ML-r2SCAN predicts that Al2Zr3Ni2 (C2/m) has an intraband plasma frequency of 2.95 eV.
ML-r2SCAN predicts that HfNb3Si2 (Fmm2) has an intraband plasma frequency of 3.39 eV.
ML-r2SCAN gives CaMgSi (P63/mmc) a plasma energy ħω_p (r2SCAN) of 1.09 eV.
ML-r2SCAN gives Ca8Mn3N8 (C2/m) an intraband plasma frequency of 1.03 eV.
ML-r2SCAN predicts that ZnMgPdSn (F-43m) has an intraband plasma frequency of 6.19 eV.
ML-r2SCAN gives Ir2Si3 (R-3c) an intraband plasma frequency of 3.91 eV.
ML-r2SCAN gives LaFePt2 (P4/mmm) an intraband plasma frequency of 3.97 eV.
ML-r2SCAN+rVV10 predicts that LiHfSnS3 (Pmma) has an intraband plasma frequency of 3.22 eV.
ML-r2SCAN predicts that Zr2IrSi (Pbam) has an intraband plasma frequency of 2.67 eV.
ML-r2SCAN gives Y2Sc2Al2Ge4Pd5 (Fm-3m) an intraband plasma frequency of 3.00 eV.
ML-r2SCAN+U predicts that Mn7Cu3O16F4 (C2/m) has an intraband plasma frequency of 0.85 eV.
ML-r2SCAN gives CsAg3F9 (P6/mmm) an intraband plasma frequency of 2.88 eV.
ML-r2SCAN predicts that Ta2FeV (Amm2) has an intraband plasma frequency of 3.45 eV.
ML-r2SCAN gives SrMg3Cu (P312) an intraband plasma frequency of 4.44 eV.
ML-r2SCAN gives Pt8SnSe2 (Immm) an intraband plasma frequency of 2.97 eV.
ML-r2SCAN gives La15Mg2Zn2Si3Pd (I4/mmm) an intraband plasma frequency of 1.90 eV.
ML-r2SCAN gives Mn3Co2Al3 (R3m) an intraband plasma frequency of 2.83 eV.
ML-r2SCAN+rVV10 predicts that RbAmTe2 (R-3m) has an intraband plasma frequency of 1.61 eV.
ML-r2SCAN predicts that Fe12Si5 (R32) has an intraband plasma frequency of 2.89 eV.
ML-r2SCAN gives Hf5Zn3N (R32) an intraband plasma frequency of 2.21 eV.
ML-r2SCAN predicts that Ni3In7 (Im-3m) has an intraband plasma frequency of 4.54 eV.
ML-r2SCAN predicts that ScRu4Al4 (P4/mmm) has an intraband plasma frequency of 4.41 eV.
ML-r2SCAN+rVV10 predicts that BaLa5Te6 (C2/m) has an intraband plasma frequency of 3.79 eV.
ML-r2SCAN predicts that Y4Mg6MnAg2Ir3 (P-62m) has an intraband plasma frequency of 2.99 eV.